compound  functional  shortest nearest-neighbour distance across the interface [Å]
F-43m CuBr(110) on P21/c LaTaO4(100)  ML-r²SCAN+rVV10  1.91
Pmna PdP2O6(010) on P42/mnm TiO2(110)  ML-r²SCAN+rVV10  2.06
film of Ag (111) on Mg (10-11)  ML-r²SCAN+rVV10  2.67
film of Cu3Au (100) on AgInO2 (01-12)  ML-r²SCAN+rVV10  1.94
Im-3m Ta(110) on C2/c Y2MoO6(010)  ML-r²SCAN+rVV10  2.01
Pm-3m LaPd3(110) on Fm-3m ZrC(100)  ML-r²SCAN+rVV10  2.13
film of Na3AgO2 (110) on RbI (110)  ML-r²SCAN+rVV10  2.69
Immm Nb3B4(001) on P63/mmc Li3As(0001)  ML-r²SCAN+rVV10  2.39
film of Fe (110) on BiScO3 (010)  ML-r²SCAN+rVV10  1.88
film of CaF2 (111) on PtF4 (100)  ML-r²SCAN+rVV10  2.11
film of NdN (100) on rhombohedral Ga2O3 (01-12)  ML-r²SCAN+rVV10  2.01
I4/mmm TiAl3(001) on P21/m PbTi3O7(001)  ML-r²SCAN+rVV10  1.84
film of LaRu2 (111) on cubic HfO2 (110)  ML-r²SCAN+rVV10  2.14
Fm-3m Co2FeAl(110) on C2/c CaGa4O7(110)  ML-r²SCAN+rVV10  1.89
Fm-3m Fe3Si(100) on Pmc21 InGaN2(100) [wurtzite (11-20)]  ML-r²SCAN+rVV10  1.89
Pm-3m BaMoO3(110) on Pm-3m ScPd3(110)  ML-r²SCAN+rVV10  1.96
film of PrH2 (111) on Cu2O (110), lattice match 2  ML-r²SCAN+rVV10  1.75
film of V (110) on Sb2Te3 (0001)  ML-r²SCAN+rVV10  2.60
Im-3m Na(110) on Fm-3m SrO(100)  ML-r²SCAN+rVV10  2.41
film of Cr3Si (100) on Te2O5 (100)  ML-r²SCAN+rVV10  1.74
film of SnO (001) on LaBr3 (11-20)  ML-r²SCAN+rVV10  3.69
film of Sr2TiO4 (001) on ZnGeAs2 (100), lattice match 2  ML-r²SCAN+rVV10  1.84
Pnma YScO3(100) on Ibam SiSe2(010)  ML-r²SCAN+rVV10  2.96
film of Cu2GeTe3 (010) on t-ZrO2 (001)  ML-r²SCAN+rVV10  2.03
Fm-3m PrH2(110) on Pm-3m TbMg(110)  ML-r²SCAN+rVV10  2.12
film of InSb (110) on WC (10-10)  ML-r²SCAN+rVV10  2.18
film of NbAs2 (20-1) on Cs2ZrCl6 (100), lattice match 4  ML-r²SCAN+rVV10  3.39
film of AuI (001) on Ti2AlC (0001)  ML-r²SCAN+rVV10  2.62
film of hexagonal C (0001) on Mo3B2 (100)  ML-r²SCAN+rVV10  2.32
Pm-3m SrTiO3(100) on Fd-3m Ge(100), fit 4  ML-r²SCAN+rVV10  1.91
Pmc21 AlGaN2(010) [wurtzite (10-10)] on Pnma YF3(101)  ML-r²SCAN+rVV10  1.90
P63/mmc InGaO3(0001) on P42/mnm SnO2(100)  ML-r²SCAN+rVV10  1.86